Surrogate-model predictions

- Pm-3m TbMg(110) on P42/mnm ZnF2(100): ML-predicted r²SCAN+rVV10 (remark: this method failed a lab check: work of separation) ideal work of separation (W$_{sep}$) 3.21 J/m2